Estimated by a model fitted to DFT

When the first-neighbour pair formed by P substituting for Y and the Zr-on-Y substitution in bixbyite Y2O3 is calculated with ML-HSE06 (remark: shallow levels aren't counted), the ε(+1/-1) referenced to the valence band edge is 4.44 eV. When the Fe_i defect adjacent to the Y-on-Hf substitution in HfZrO4 (space group Pc) (an ordered alloy) is calculated with ML-estimated HSE06 (remark: shallow levels aren't counted), the +1/0 level, VBM-referenced is 2.71 eV. When the first-neighbour pair formed by an extra Cr atom between lattice sites and B at a site normally held by Si in orthorhombic Si2N2O is calculated with ML-HSE06 (remark: shallow levels aren't counted), the transition level above valence band (+1/0) is 2.42 eV. When a pair made of a substitutional S atom and the vanadium interstitial in diamond cubic Si (space group Fd-3m) is calculated with estimated DFT-HSE06 (remark: shallow levels aren't counted), the (+/0) level relative to the valence band maximum is 0.92 eV. We ran ML-HSE06 on the C_i defect next to the Sb_C substitutional defect in C (space group Fd-3m) (remark: shallow levels aren't counted) and found that its ε(+2/+1) − E_V is 0.09 eV. We ran estimated HSE06 on the Ga-on-Mg substitution immediately neighbouring one Cl atom in an interstitial position in periclase (MgO) (remark: shallow levels aren't counted) and found that its thermodynamic +1/0 level above the valence band is 3.75 eV. We ran ML-estimated HSE06 on the La_Al-N_i pair in wurtzite AlN (space group P63mc) (remark: shallow levels aren't counted) and found that its transition level above valence band (0/-1) is 2.68 eV. When Be at an interstitial site adjacent to a single S atom replacing O in monoclinic HfO2 is calculated with surrogate HSE06 (remark: shallow levels aren't counted), the transition level above valence band (+8/+6) is 0.66 eV. When a nearest-neighbor pair of a Te atom occupying a C site and Ge on the Si site in 4H-SiC is calculated with ML-predicted HSE06 (remark: shallow levels aren't counted), the transition level above valence band (+2/0) is 2.38 eV. We ran estimated HSE06 on Mg at a Si site next to a Fe atom at an interstitial site in α-quartz SiO2 (remark: shallow levels aren't counted) and found that its ε(0/-1) referenced to the valence band edge is 3.12 eV. When one Fe atom in an interstitial position immediately neighbouring one H atom in an interstitial position in wurtzite GaN is calculated with surrogate HSE06 (remark: shallow levels aren't counted), the location of ε(+2/+1) above the valence band edge is 1.78 eV. When P occupying one O site in the first coordination shell of a single O vacancy in InGaZnO4 (space group P2/m) (an ordered alloy) is calculated with surrogate HSE06 (remark: shallow levels aren't counted), the +7/+5 thermodynamic level (from VBM) is 0.63 eV. When Cl on O's site next to Fe on Al's site in α-Al2O3 is calculated with ML-HSE06 (remark: shallow levels aren't counted), the thermodynamic charge transition level (-1/-2) from the valence band is 7.99 eV. We ran surrogate HSE06 on the Li_Ge substitutional defect directly beside the P-on-Ge substitution in diamond-cubic Ge (remark: shallow levels aren't counted) and found that its E(0/-2) − E_VBM is 0.3 eV. When chlorine at an oxygen site paired with an extra, interstitial nitrogen atom in monoclinic Ga2O3 is calculated with ML-estimated HSE06 (remark: shallow levels aren't counted), the +3/+2 level, VBM-referenced is 0.74 eV. We ran surrogate HSE06 on Na on Ga's site next to interstitial vanadium (V, which isn't a vacancy) in zinc-blende GaAs (space group F-43m) (remark: shallow levels aren't counted) and found that its transition level above valence band (0/-1) is 1.04 eV. When a S_O substitution next to a S_O substitution in alpha-quartz GeO2 (space group P3121) is calculated with surrogate HSE06 (remark: shallow levels aren't counted), the +2/+1 charge-state transition energy above the VBM is 2.11 eV. When Mg at a site normally held by Zn next to interstitial Ni in zinc-blende ZnS is calculated with estimated HSE06 (remark: shallow levels aren't counted), the transition level above valence band (+2/+1) is 0.69 eV. When Ti substituting for Mo as a nearest neighbour of substitutional B on the Mo site in molybdenite (MoS2) (space group P63/mmc) is calculated with ML-predicted HSE06 (remark: shallow levels aren't counted), the transition level above valence band (-1/-2) is 0.61 eV. When a nearest-neighbor pair of a Cl atom occupying an O site and Ba at a Zr site in monoclinic ZrO2 (space group P21/c) is calculated with ML-HSE06 (remark: shallow levels aren't counted), the transition level for +1/-1 relative to the VBM is 1.47 eV. We ran estimated HSE06 on a single As atom replacing La and substitutional Ge on the La site on neighbouring sites in rhombohedral LaAlO3 (space group R-3c) (remark: shallow levels aren't counted) and found that its +3/+1 thermodynamic level (from VBM) is 2.32 eV. When the Br_N-H_i pair in beta-Si3N4 is calculated with estimated HSE06 (remark: shallow levels aren't counted), the (+3/+1) level measured from the valence band maximum is 1.58 eV. We ran ML-estimated HSE06 on the N_O-Te_O complex in wurtzite ZnO (remark: shallow levels aren't counted) and found that its transition level above valence band (0/-1) is 1.69 eV. We ran surrogate HSE06 on the 1NN complex of Cd at a site normally held by In with Na substituting for In in In0.5Ga0.5As, with In and Ga in alternate (001) planes (the real alloy is mostly random) (remark: shallow levels aren't counted) and found that its transition level above valence band (-2/-3) is 0.58 eV.